ML estimates for materials that may not exist (not calculations)

| Compound | Functional | Remark | Threshold voltage shift [V] |
|---|---|---|---|
| amorphous SiO2/HfO2 gate stack with 10.9×10¹⁴ cations/cm² in its 50% Dy–50% Zr oxide dipole layer | ML-r2SCAN meta-GGA | a learned potential made the glass; this method failed a lab check; the HfO2 is largely crystalline | -0.233 |
| a-SiO2/a-HfO2 (oxide layer: 75% Ti + 25% La) | ML-r2SCAN meta-GGA | a learned potential made the glass; this method failed a lab check; the HfO2 is largely crystalline | -0.219 |